{"compound": "CaY₃Zn₂Si₈", "space_group": "P3̄m1", "method": "ML-DFT-r2SCAN", "plasma frequency [eV]": 3.3}